These calculated values have been blurred a little, so none is exact

{"formula": "hexagonal GaN", "case": "complex of Sn at a Ga site and an extra, interstitial H atom", "xc": "approximate HSE06", "complex binding energy for total charge 0 [eV]": 0.55}